According to ML-r2SCAN, Au<sub>2</sub>Cs [#141] has an interband part of Im ε(ω) at a photon energy of 5 eV of 3.92.